# Properties predicted by machine learning for real and hypothetical materials (not simulated directly)

Sc₃RuC₄/BAs (001) Schottky junction / ML-r²SCAN with HSE06 band edges (remark: this method failed a lab check) / n-type Schottky barrier height 1.00 eV
cubic BAs (110) on top of monoclinic Ba₂ZnO₃ (001) / ML-r²SCAN+rVV10 with HSE06 band edges / valence band offset Ev(BAs) − Ev(Ba₂ZnO₃) 2.39 eV
molybdenum tetrafluoride in No. 136 / ML-r²SCAN+U and HSE06 / electronic dielectric constant 2.54
SrAl2Ti2O8 in P-3 / ML-DFT (r2SCAN) / average lattice thermal conductivity κL at 300 K without isotope scattering (Boltzmann transport equation, r2SCAN) 4.8 W m⁻¹ K⁻¹
film of hexagonal Cd (0001) on tetragonal MgF₂ (100) / ML-r²SCAN+rVV10 with HSE06 band edges (remark: this method failed a lab check) / n-type Schottky barrier height 1.78 eV
Al₅SbTe₂ in No. 121 / ML-hybrid DFT (HSE06) / estimated Eg 1.15 eV
MnAl₂Br₂Cl₆ in No. 12 / ML-r²SCAN+U+rVV10 / hole mass 10.4 m_0
Rb₂Si₇As₆ in No. 14 / ML-r²SCAN+rVV10 / heat of formation -0.27 eV per atom
crystalline Zr₃ScN₄/a-HfSiO₄ stack / ML-DFT (r2SCAN) (remark: a learned potential made the glass) / work of separation W_sep without relaxation 1.43 J m-2
In₀.₀₆₂₅Al₀.₉₃₇₅As₀.₅P₀.₅/CdMgS (68.75% Cd) (substrate: GaAs(001)) / ML-HSE06 + SOC (remark: this method failed a lab check) / conduction band offset Ec(Cd₀.₆₈₇₅Mg₀.₃₁₂₅S) − Ec(In₀.₀₆₂₅Al₀.₉₃₇₅As₀.₅P₀.₅) -0.43 eV
(100)-oriented nickel(II) oxide surface in No. 225, from the bulk band edges / ML-r²SCAN+U / ionisation energy 5.31 eV
RbPO2F2 in Pnma, (001) surface, from the bulk band edges / ML-DFT (r2SCAN) / ionisation energy 7.24 eV
Y₃ONTe₂ in No. 62 / ML-r²SCAN+U / electron band mass 0.93 m_0
MgTi/a-Al₂O₃ stack / ML-DFT (r2SCAN) (remark: a learned potential made the glass) / work of separation W_sep without relaxation 1.92 J m-2
β-(Al₀.₃₇₅Ga₀.₆₂₅)₂O₃/β-Al₀.₂₅In₀.₅Ga₁.₂₅O₃ (substrate: β-Al₀.₇₅In₀.₅Ga₀.₇₅O₃(010)) / an ML model of a dielectric-dependent hybrid + SOC (remark: this method failed a lab check) / conduction band offset Ec(β-Al₀.₂₅In₀.₅Ga₁.₂₅O₃) − Ec(β-Al₀.₇₅Ga₁.₂₅O₃) -0.93 eV
CsBa5Ta4Nb2O18 in Pmmm / ML-DFT-PBEsol / incompressibility 190 GPa